Surrogate-model predictions

Crystal	Theory	Remark	Result
hexagonal hafnium diboride (11-20) grown on orthorhombic scandium aluminate (001)	estimated r²SCAN+rVV10	this method failed a lab check: work of separation	work of interfacial separation 2.91 J/m2
tetragonal V3B2(100) grown on face-centered cubic silver(111)	estimated r²SCAN+rVV10	-	work of interfacial separation 2.81 J/m2
cubic ZrMo2(111) grown on hexagonal iron monostannide (0001)	estimated r²SCAN+rVV10	-	work of interfacial separation 4.63 J/m2
cubic Laves phase YPt2(111) grown on fcc gold(100)	estimated r²SCAN+rVV10	-	work of interfacial separation 3.32 J/m2
orthorhombic chromium monoboride (021) grown on silica(101) [I-42d]	estimated r²SCAN+rVV10	this method failed a lab check: work of separation	work of interfacial separation 2.44 J/m2
tetragonal V8N(100) grown on cubic hafnium oxide (111)	estimated r²SCAN+rVV10	this method failed a lab check: work of separation	work of interfacial separation 2.38 J/m2
tetragonal TaMoN(001) grown on orthorhombic lead zirconate (001)	estimated r²SCAN+rVV10	this method failed a lab check: work of separation	work of interfacial separation 2.16 J/m2
cubic tetrairon nitride (110) grown on cubic magnesium sulfide (100)	estimated r²SCAN+rVV10	this method failed a lab check: work of separation	work of interfacial separation 1.53 J/m2
Fm-3m Co(110) on Fm-3m Au(111)	estimated r²SCAN+rVV10	-	work of interfacial separation 3.2 J/m2
orthorhombic Pt2Ge3(100) grown on monoclinic magnesium metavanadate (001)	estimated r²SCAN+rVV10	this method failed a lab check: work of separation	work of interfacial separation 0.72 J/m2
cubic Mo3Ga(110) grown on orthorhombic antiperovskite Sr3SiO(010)	estimated r²SCAN+rVV10	this method failed a lab check: work of separation	work of interfacial separation 1.87 J/m2
orthorhombic indium oxyfluoride (100) grown on rhombohedral MgAl2Se4(0001)	estimated r²SCAN+rVV10	-	work of interfacial separation 0.45 J/m2
C2/m BiSe2(10-1) on P4/nmm LaOF(101)	estimated r²SCAN+rVV10	-	work of interfacial separation 0.52 J/m2
Pm-3m ScPt3(111) on Pm-3m SrHg(110)	estimated r²SCAN+rVV10	-	work of interfacial separation 2.4 J/m2
P4/mmm FeNi(001) on P4/mbm V3B2(201)	estimated r²SCAN+rVV10	-	work of interfacial separation 5.34 J/m2
Im-3m W(111) on P-6m2 NbN(10-11)	estimated r²SCAN+rVV10	-	work of interfacial separation 5.1 J/m2
tetragonal hafnium dihydride (112) grown on silicon carbide (110) [F-43m]	estimated r²SCAN+rVV10	this method failed a lab check: work of separation	work of interfacial separation 2.54 J/m2
Pmmn CuTe(001) on I4/mmm In(110)	estimated r²SCAN+rVV10	-	work of interfacial separation 0.43 J/m2
P21/m HfTe3(001) on P63/mmc Os(0001)	estimated r²SCAN+rVV10	-	work of interfacial separation 1.76 J/m2
rhombohedral bismuth(01-12) grown on trigonal SrMg2Bi2(10-11)	estimated r²SCAN+rVV10	this method failed a lab check: work of separation	work of interfacial separation 0.48 J/m2
tetragonal dinickel boride (101) grown on NiAs-type rhodium monotelluride (10-11)	estimated r²SCAN+rVV10	-	work of interfacial separation 3.02 J/m2
orthorhombic lithium triborate (100) grown on cubic gallium antimonide (110)	estimated r²SCAN+rVV10	-	work of interfacial separation 0.48 J/m2
tetragonal CuMnAs(100) grown on orthorhombic Li2PdO2(001)	estimated r²SCAN+rVV10	this method failed a lab check: work of separation	work of interfacial separation 1.14 J/m2
tetragonal Hf3Ge2(110) grown on bcc radium(110)	estimated r²SCAN+rVV10	-	work of interfacial separation 1.66 J/m2
hexagonal strontium(10-11) grown on tetragonal ditantalum silicide (101)	estimated r²SCAN+rVV10	-	work of interfacial separation 1.85 J/m2
Al(111) on HfO2(100) (polar orthorhombic hafnia structure)	estimated r²SCAN+rVV10	this method failed a lab check: a work of adhesion's change between two substrates	work of separation (WoS) 1.16 J/m2
C49 zirconium disilicide (001) grown on monoclinic hafnium trisulfide (001)	estimated r²SCAN+rVV10	this method failed a lab check: work of separation	work of interfacial separation 0.76 J/m2
interface between zinc(0001) and sodium fluoride (110)	estimated r²SCAN+rVV10	this method failed a lab check: a work of adhesion's change between two substrates	work of separation (WoS) 0.53 J/m2
interface between Al3Sc(111) and Al-terminated Nb2AlC(0001)	estimated r²SCAN+rVV10	this method has passed no lab check, and failed one on pairs that react	work of separation (WoS) 2.59 J/m2
cubic YZn(110) grown on cubic rubidium germanium iodide (110)	estimated r²SCAN+rVV10	this method failed a lab check: work of separation	work of interfacial separation 1.69 J/m2
cubic FeNi3(100) grown on orthorhombic perovskite SRO(010)	estimated r²SCAN+rVV10	-	work of interfacial separation 3.57 J/m2
F-43m BN(110) on P213 FeSi(110)	estimated r²SCAN+rVV10	-	work of interfacial separation 1.73 J/m2